# A fitted model's guesses for possibly hypothetical materials

Calculations on monoclinic In11Ga12Ge2P23 (Pm) (at T = 300 K) with ML-r²SCAN yield a four-phonon percentage of the total scattering rate of heat-carrying phonons of 11.
Calculations on orthorhombic Tl9BS12 (P2221) (at T = 300 K) with ML-r²SCAN yield a four-phonon percentage of the total scattering rate of heat-carrying phonons of 21.